Rough figures, taken from calculations and perturbed at random

approximate HSE06 gives the Al(Hf)–Vac(O) center in ferroelectric orthorhombic hafnium oxide a binding energy (positive if they attract) (Al_Hf(-1) + v_O(+2) → Al_Hf–v_O(+1)) of 1.46 eV.